Estimated by a model fitted to DFT

Calculations on yttrium sesquicarbide (100) on a TbHg (100) substrate with ML-r2SCAN+rVV10 yield a work of separation of 2.84 J/m². With ML-r2SCAN+rVV10, we obtain for titanium diselenide (0001) on a platinum monogermanide (101) substrate a work of separation of 0.82 J/m². Calculations on V3Ge (100) on a LuPd (100) substrate with ML-r2SCAN+rVV10 yield a work of separation of 3.48 J/m². Calculations on monoclinic gallium oxide (100) on a Li2PdO2 (001) substrate with ML-r2SCAN+rVV10 yield a work of separation of 1.09 J/m². With ML-r2SCAN+rVV10, we obtain for palladium (100) on a K2PtS2 (011) substrate (remark: this method failed a lab check: work of separation) a work of separation of 1.21 J/m². With ML-r2SCAN+rVV10, we obtain for CoSn (0001) on an antimony (0001) substrate a work of separation of 1.28 J/m². With ML-r2SCAN+rVV10, we obtain for zirconium monosilicide (111) on a trinickel boride (010) substrate a work of separation of 4.27 J/m². With ML-r2SCAN+rVV10, we obtain for monoclinic molybdenum ditelluride (001) on an iron (110) substrate a work of separation of 1.63 J/m². Calculations on F-43m BeTe(110) on I-42d CuGaSe2(101) with ML-r2SCAN+rVV10 yield a work of separation of 0.35 J/m². Calculations on Cu3Al (100) on a zinc tungstate (010) substrate with ML-r2SCAN+rVV10 (remark: this method failed a lab check: work of separation) yield a work of separation of 1.16 J/m². With ML-r2SCAN+rVV10, we obtain for V2GaC (0001) on a barium iodide (001) substrate (remark: this method failed a lab check: work of separation) a work of separation of 0.95 J/m². With ML-r2SCAN+rVV10, we obtain for Co2MnGa (100) on a Co2FeGa (100) substrate a work of separation of 5.69 J/m².